# A fitted model's guesses for known or invented materials (not calculations)

ML-RPBE run on HfMo₆S₈ (100) surface (P1) finished: RPBE adsorption energy of H = 0.17 eV